Compound; Space group; Functional; ε∞
Rb₂NaAlF₆; Fm3̄m; ML-DFT-HSE06; 2.0